# Neural-network predictions for known or invented materials (not simulated directly)

When Ba₀.₅Sr₀.₅ZrO₃/PbZrO₃, (001) orientation, at the in-plane lattice constant of Y₀.₅Bi₀.₅LuO₃ is calculated with an ML model of a dielectric-dependent hybrid with spin–orbit coupling (remark: this method failed a lab check), the band offset VBM(Ba₀.₅Sr₀.₅ZrO₃) − VBM(PbZrO₃) is -1.19 eV.

We ran ML-r²SCAN with HSE06 band edges on Be_{B} in triclinic SrAl₂B₂₈ (P1) (remark: further charges may be stable) and found that its (1-/0) CTL above the VBM is 0.40 eV.

When monoclinic ZrSi₂O₆ (C2/c) is calculated with ML-r²SCANh, the ΔH_f is -3.30 eV atom⁻¹.

We ran ML-r²SCAN+rVV10 on amorphous Ca58In42 oxide (remark: a learned potential made the glass) and found that its energy of formation ΔE_f is -2.44 eV atom⁻¹.

When hexagonal CsZr₃Te₄ (P6₃/mmc) is calculated with ML-r²SCAN, the predicted E_gap is 0.00 eV.

We ran ML-HSE06 with spin-orbit coupling where it matters, averaged at 300 K, over all directions on monoclinic K₂AsTe₃ (C2/m) and found that its HSE06 mean hole effective mass m_h* is 0.96 m0.

We ran ML-r²SCAN+rVV10 on a NaH(100) (Fm-3m)/AlGaAs₂(100) (P-4m2) [zincblende (110)] junction (remark: this method failed a lab check) and found that its work of separation is 0.65 J m-2.

We ran ML-r²SCAN+rVV10 on cubic Cs₂HgSbCl₆ (Fm-3m) and found that its shear modulus of elasticity is 9.0 GPa.